# Estimates from a network trained on simulations for known or invented materials (not first-principles results)

According to ML-r2SCAN meta-GGA, glassy HfGeGaOx (Hf:Ge:Ga = 55:34:11) (remark: a learned potential made the glass) has a static relative permittivity ε_r of 13.7.
At the ML-r2SCAN meta-GGA level, amorphous Sc57Si19B13Y11 oxynitride with 62% N (remark: a learned potential made the glass) shows a static relative permittivity ε_r of 18.4.
At the ML-r2SCAN meta-GGA level, glassy NbBiOx (Nb:Bi = 66:34) (remark: a learned potential made the glass) shows a static relative permittivity ε_r of 27.5.
According to ML-r2SCAN meta-GGA, glassy TiNbOx (Ti:Nb = 75:25) (remark: a learned potential made the glass) has a static relative permittivity ε_r of 30.6.
At the ML-r2SCAN meta-GGA level, glassy InSiOx (In:Si = 59:41) (remark: a learned potential made the glass) shows a static relative permittivity ε_r of 10.5.
At the ML-r2SCAN meta-GGA level, glassy Si0.517C0.217N0.267:H (40 at.% H, density 2.406 g/cm³) (remark: a learned potential made the glass) shows a static relative permittivity ε_r of 7.41.
At the ML-r2SCAN meta-GGA level, glassy GaZrMgOx (Ga:Zr:Mg = 51:32:17) (remark: a learned potential made the glass) shows a static relative permittivity ε_r of 15.0.
At the ML-r2SCAN meta-GGA level, glassy AlZrHfOx (Al:Zr:Hf = 58:27:15) (remark: a learned potential made the glass) shows a static relative permittivity ε_r of 14.3.
At the ML-r2SCAN meta-GGA level, amorphous Lu43Ba33Hf24 oxide (remark: a learned potential made the glass) shows a static relative permittivity ε_r of 15.3.
According to ML-r2SCAN meta-GGA, amorphous Y60Hf40 oxynitride with 42% N (remark: a learned potential made the glass) has a static relative permittivity ε_r of 21.5.
According to ML-r2SCAN meta-GGA, glassy Sn–Sc–As–Te (40 at.% Sn, 20 at.% Sc, 28 at.% As and 12 at.% Te) (remark: a learned potential made the glass) has a static relative permittivity ε_r of 27.8.
At the ML-r2SCAN meta-GGA level, amorphous Si48Ca34Y18 oxynitride with 47% N (remark: a learned potential made the glass) shows a static relative permittivity ε_r of 12.6.
According to ML-r2SCAN meta-GGA, amorphous Sn69Ga18Co13 oxide (remark: a learned potential made the glass) has a static relative permittivity ε_r of 14.2.
At the ML-r2SCAN meta-GGA level, glassy In–Ta–N–H (17 at.% In, 17 at.% Ta, 16 at.% N and 50 at.% H, density 2.007 g/cm³) (remark: a learned potential made the glass) shows a static relative permittivity ε_r of 15.4.
At the ML-r2SCAN meta-GGA level, glassy ZnInMgGaOx (Zn:In:Mg:Ga = 49:30:14:7) (remark: a learned potential made the glass) shows a static relative permittivity ε_r of 13.3.
According to ML-r2SCAN meta-GGA, glassy As–Te–Se (55 at.% As, 21 at.% Te and 24 at.% Se) (remark: a learned potential made the glass) has a static relative permittivity ε_r of 16.4.
According to ML-r2SCAN meta-GGA, glassy BaGeSiOx (Ba:Ge:Si = 46:34:20) (remark: a learned potential made the glass) has a static relative permittivity ε_r of 11.0.
At the ML-r2SCAN meta-GGA level, glassy hafnium silicon titanium zirconium oxide (Hf0.36Si0.36Ti0.17Zr0.11O2) (remark: a learned potential made the glass) shows a static relative permittivity ε_r of 12.5.
According to ML-r2SCAN meta-GGA, amorphous Si61Ge14Te25 (remark: a learned potential made the glass) has a static relative permittivity ε_r of 15.8.
At the ML-r2SCAN meta-GGA level, glassy Ge–As–Sb–Te (52 at.% Ge, 15 at.% As, 3 at.% Sb and 30 at.% Te) (remark: a learned potential made the glass) shows a static relative permittivity ε_r of 27.6.
At the ML-r2SCAN meta-GGA level, glassy Si-B-O-N (cation ratio Si:B = 88:12, N/(N+O) = 0.5) (remark: a learned potential made the glass) shows a static relative permittivity ε_r of 5.84.
At the ML-r2SCAN meta-GGA level, glassy Nb–Ge–As–Sb (51 at.% Nb, 19 at.% Ge, 27 at.% As and 3 at.% Sb) (remark: a learned potential made the glass) shows a static relative permittivity ε_r of 18.6.
According to ML-r2SCAN meta-GGA, glassy TaTiAlOx (Ta:Ti:Al = 36:33:31) (remark: a learned potential made the glass) has a static relative permittivity ε_r of 17.2.
At the ML-r2SCAN meta-GGA level, amorphous As39Ge27Ta34 (remark: a learned potential made the glass) shows a static relative permittivity ε_r of 19.1.